Machine-learning estimates, not calculations

{"compound": "corundum-type Ga2O3 (11−20)–Al (001) interface", "method": "estimated r2SCAN+rVV10", "remark": "this method failed a lab check: a work of adhesion's change between two substrates", "ideal work of separation [J m⁻²]": 2.23}